## Ti2SnS2 in P-3m1
ML-r²SCAN results
formation energy: -1.11 eV/atom